Machine-learning estimates, not calculations

formula  space group  system  theory  remark  result
wurtzite BeO  P63mc  As at a site normally held by O and B occupying one Be site side by side  ML-predicted HSE06  shallow levels aren't counted  ε(+2/+1) above the valence band maximum 1.99 eV
monoclinic HfO2  P21/c  P substituting for Hf and the B-on-Hf substitution side by side  surrogate HSE06  shallow levels aren't counted  ε(+2/+1) referenced to the valence band edge 0.65 eV
zinc-blende GaAs  F-43m  complex of Co at an interstitial site and Cu occupying one Ga site at nearest-neighbour separation  surrogate HSE06  shallow levels aren't counted  E(0/-1) − E_VBM 0.23 eV
HfZrO4  Pc  nearest-neighbour pair of an extra Fe atom between lattice sites and Sc substituting for Hf, an ordered alloy  ML-HSE06  shallow levels aren't counted  E(+2/+1) − E_VBM 2.11 eV
α-quartz GeO2  P3121  P substituting for Ge in the first coordination shell of the K_i defect  ML-HSE06  shallow levels aren't counted  position of the +2/0 level above the VBM 3.67 eV
4H-SiC  -  N_i defect and Sc on the Si sublattice on neighbouring sites  ML-estimated HSE06  shallow levels aren't counted  -1/-2 level relative to the VBM 2.47 eV
rutile TiO2  P42/mnm  Nb occupying one Ti site next to Mn at a site normally held by Ti  ML-estimated HSE06  shallow levels aren't counted  thermodynamic +2/+1 level above the valence band 0.78 eV
rhombohedral LaAlO3  -  1NN complex of the Cl interstitial with a single Mg atom replacing Al  estimated HSE06  shallow levels aren't counted  transition level for +2/+1 relative to the VBM 0.31 eV
silicon  -  Cl atom at an interstitial site beside Ni on the Si site  ML-predicted HSE06  shallow levels aren't counted  E(0/-1) − E_VBM 1.01 eV
wurtzite GaN  -  As on N's site next to Ta on Ga's site  estimated HSE06  shallow levels aren't counted  +2/+1 level relative to the VBM 2.38 eV
α-quartz SiO2  -  Be on Si's site next to interstitial H  ML-estimated HSE06  shallow levels aren't counted  +1/0 level, VBM-referenced 0.83 eV
w-AlN  -  manganese in place of one aluminum atom paired with zinc on the aluminum site  estimated HSE06  shallow levels aren't counted  ε(+1/0) referenced to the valence band edge 1.1 eV
crystalline InGaZnO4, with Ga and Zn ordered in rows  -  Al in place of one Zn atom paired with substitutional As on the O sublattice  ML-predicted HSE06  shallow levels aren't counted  ε(+2/+1) referenced to the valence band edge 1.41 eV
α-Al2O3  R-3c  complex of a germanium atom occupying an aluminum site and interstitial lithium  ML-predicted HSE06  shallow levels aren't counted  +2/0 level, VBM-referenced 4.98 eV
BN  F-43m  Ga on B's site next to a vacancy of B  estimated HSE06  shallow levels aren't counted  E(-2/-3) − E_VBM 3.72 eV
monoclinic ZrO2  P21/c  nearest-neighbour pair of substitutional Ga on the Zr site and W at a site normally held by Zr  ML-HSE06  shallow levels aren't counted  -1/-2 ionization level above the VBM 4.96 eV